All values below are estimates from a machine-learned model of what the named method would give, not calculations or measurements. Some random noise has been added.

For a system consisting of an interstitial Ni atom paired with an interstitial Zr atom at nearest-neighbour distance in InP, the ML-HSE06 association energy (energy released on pairing, with all species neutral) is 0.8 eV.
In this work, the neutral binding energy (referenced to the two isolated neutral defects, positive if pairing is favoured) for the first-neighbour pair formed by an empty Sb lattice site and Sr substituting for Ga in GaSb (F-43m) at the ML-HSE06 level is 2.3 eV.
Using ML-r2SCAN, we find that the segregation energy for an interstitial H atom at the NbGe2/Si(110) interface (remark: an idealized interface) is -1.5 eV.
For the total binding energy (neutral cluster relative to all its separate neutral parts, positive if bound) for a cluster of two Ge and two Bi substituted next to a vacancy in Si, the ML-HSE06 value is 5.0 eV.
Within ML-HSE06, the pair binding strength (energy by which the neutral pair lies below its separate neutral constituents) for substitutional N on the F site adjacent to one Cu atom in place of a host Ca atom in CaF2 (Fm-3m) comes to about 2.32 eV.
The short answer is that the ML-r2SCAN work of adhesion (energy per area to part the interface into relaxed surfaces, leaving the impurity where the energy is lower) for an interface holding 11.5 F atoms per square nanometre between Pd(111) and RuO2(100) (rutile structure) (remark: not checked against measurements) is 1.42 J/m².
The ML-r2SCAN functional places the minimum segregation energy (interface minus semiconductor interior, at the most favourable site) for the Ni interstitial where TiC meets Ge(111) (remark: an idealized interface) at -1.2 eV.
The entry for W(110) on PtSi(111) (MnP structure) with P at 0.17 monolayer coverage trapped beneath the film (remark: not checked against measurements) records the ML-r2SCAN relaxed separation energy per unit area as 2.4 J/m².
System: the interface between Tl(0001) and β-gallia-type Ga2O3(100) containing a sheet density of 1.4e15 S atoms per cm² (remark: not checked against measurements); functional: ML-r2SCAN; work of adhesion (energy per area to part the interface into relaxed surfaces, leaving the impurity where the energy is lower): 0.07 J/m².
Modelling the defect in silicon made by adding Ni at an interstitial site to a cluster of two Ga substituted next to a vacancy (remark: all defects neutral) with ML-HSE06, one finds that the incremental interstitial binding energy is 2.4 eV.
We report the ML-r2SCAN interfacial dopant segregation energy for an interface between Pt2Si and Si(111) containing one Zn atom in an interstitial position (remark: an idealized interface) as -2.2 eV.
For the interstitial trapping energy for the Na_i defect attached to the SnV cluster in germanium (remark: all defects neutral), the ML-HSE06 value is 1.6 eV.
Going by ML-r2SCAN, the dopant segregation energy for the Ta_i defect at the interface of Si(111) with an overlayer of Hf5Ge3 (remark: an idealized interface) should be -3.5 eV.
The predicted work of adhesion (energy per area to part the interface into relaxed surfaces, leaving the impurity where the energy is lower) for W(110) on molybdenum disilicide-type MoSi2(101) with Cl at a coverage of 2/3 ML trapped beneath the film (remark: this method has passed no lab check, and failed one on pairs that react), using ML-r2SCAN+rVV10, is 0.6 J/m².
The ML-r2SCAN+rVV10 functional places the relaxed interfacial work of separation for bixbyite-type Sc2O3(110) coated with Bi(0001), with F impurities at 5.9e14 cm⁻² at the boundary (remark: this method failed a lab check: a work of adhesion's change between two substrates) at 1.2 J/m2.
If ML-r2SCAN is used for an extra Ni atom between lattice sites at an interface site in the Nb5Si3/Ge(111) stack (remark: an idealized interface), the resulting segregation energy is -1.9 eV.
The pair binding energy (neutral charge states, negative if unbound) for one Ag atom in an interstitial position directly beside a single Ni atom replacing Ge in SiGe, ordered as zinc blende (the real alloy is random), according to ML-HSE06, is 1.5 eV.
